Output of a DFT surrogate for materials that may not exist

ML-r2SCAN+rVV10 run on ScBiGe2Te6 (space group R3) (remark: without LO-TO splitting) finished: ω_max(Γ) = 283 cm⁻¹
ML-r2SCAN run on Na2SO4 (space group Pnma) (remark: without LO-TO splitting) finished: ω_max(Γ) = 1204 cm⁻¹
ML-r2SCAN+rVV10 run on GaAgIBr3 (space group P1) (remark: without LO-TO splitting) finished: ω_max(Γ) = 253 cm⁻¹
ML-r2SCAN run on V2BeO6 (space group Pbcn) (remark: without LO-TO splitting) finished: ω_max(Γ) = 997 cm⁻¹
ML-r2SCAN+rVV10 run on Ag2CaSrP2 (space group P-3m1) (remark: without LO-TO splitting) finished: ω_max(Γ) = 261 cm⁻¹
ML-r2SCAN+rVV10 run on Sc2Ca6Te4Se5 (space group P-1) (remark: without LO-TO splitting) finished: ω_max(Γ) = 256 cm⁻¹
ML-r2SCAN run on Ag2WO4 (space group Fd-3m) (remark: without LO-TO splitting) finished: ω_max(Γ) = 905 cm⁻¹
ML-r2SCAN run on AgDyS2 (space group P212121) (remark: without LO-TO splitting) finished: ω_max(Γ) = 326 cm⁻¹
ML-r2SCAN+rVV10 run on Zn2TeS (space group P3m1) (remark: without LO-TO splitting) finished: ω_max(Γ) = 293 cm⁻¹
ML-r2SCAN run on PF5 (space group P63/mmc) (remark: without LO-TO splitting) finished: ω_max(Γ) = 1018 cm⁻¹
ML-r2SCAN+rVV10 run on InLi2NaCl6 (space group R3) (remark: without LO-TO splitting) finished: ω_max(Γ) = 335 cm⁻¹
ML-r2SCAN+rVV10 run on Ca4TeSe3 (space group P2/c) (remark: without LO-TO splitting) finished: ω_max(Γ) = 235 cm⁻¹
ML-r2SCAN run on VCa2N3 (space group Cmce) (remark: without LO-TO splitting) finished: ω_max(Γ) = 941 cm⁻¹
ML-r2SCAN run on SnBe5La2P2N10 (space group P21/m) (remark: without LO-TO splitting) finished: ω_max(Γ) = 1084 cm⁻¹
ML-r2SCAN run on Ga2SiN3 (space group P21/c) (remark: without LO-TO splitting) finished: ω_max(Γ) = 952 cm⁻¹
ML-HSEsol run on SnCu2Te2Se (space group Cmc21) (remark: without LO-TO splitting) finished: ω_max(Γ) = 211 cm⁻¹